A fitted model's guesses for known or invented materials (not calculations).

| compound | theory | specific interfacial energy [J/m²] |
|---|---|---|
| interface between Ta5Sb4 and Si(001) | ML-r2SCAN | 1.11 |
| ScAl3 on GaAs(110) | ML-r2SCAN | 0.54 |
| interface between ScRh and SiGe(001) | ML-r2SCAN | 0.47 |
| interface between RuSb and O-terminated diamond(110) | ML-r2SCAN | 1.48 |
| interface between CaAg and InGaP2(110) | ML-r2SCAN | -1.01 |
| Hf3Si2 on CdTe(110) | ML-r2SCAN | 0.88 |
| interface between Pt and O-terminated diamond(001) | ML-r2SCAN | 0.66 |
| TiCu2Al on BAs(001) | ML-r2SCAN | 1.09 |
| interface between YSi and AlAs(001) | ML-r2SCAN | -0.19 |
| interface between V3Ge and AlSb(110) | ML-r2SCAN | 1.14 |
| interface between RuB2 and InAlP2(001) | ML-r2SCAN | 1.37 |
| interface between ReO3 and Ge(110) | ML-r2SCAN | -0.82 |